Surrogate-model predictions

We ran ML-estimated r2SCAN+rVV10 on tungsten(110) (Im-3m) on top of orthorhombic hafnium pentatelluride (010) and found that its work of separation (WoS) is 1.6 J m-2. We ran ML-estimated r2SCAN+rVV10 on hexagonal scandium diboride (0001) on top of cubic SrPd2(100) and found that its work of separation (WoS) is 3.5 J m-2. We ran ML-estimated r2SCAN+rVV10 on monoclinic Nb2Se(100) on top of trigonal lead metaantimonate (11-20) (remark: this method failed a lab check: work of separation) and found that its work of separation (WoS) is 2.3 J m-2. When hexagonal tantalum diboride (0001) on top of hexagonal ytterbium disilicide (11-20) is calculated with ML-estimated r2SCAN+rVV10, the work of separation (WoS) is 3.4 J m-2. We ran ML-estimated r2SCAN+rVV10 on hexagonal magnesium(0001) on top of hexagonal gallium nitride (10-10) (remark: this method failed a lab check: work of separation) and found that its work of separation (WoS) is 1.9 J m-2. We ran ML-estimated r2SCAN+rVV10 on orthorhombic hafnium disilicide (001) on top of tetragonal InPS4(100) (remark: this method failed a lab check: work of separation) and found that its work of separation (WoS) is 1.1 J m-2. When tetragonal molybdenum dioxide (100) on top of rhombohedral Ba3P2O8(0001) is calculated with ML-estimated r2SCAN+rVV10 (remark: this method failed a lab check: work of separation), the work of separation (WoS) is 0.5 J m-2. We ran ML-estimated r2SCAN+rVV10 on I4/mcm Mo5Si3(110) on Pnma Co2Si(001) and found that its work of separation (WoS) is 4.4 J m-2.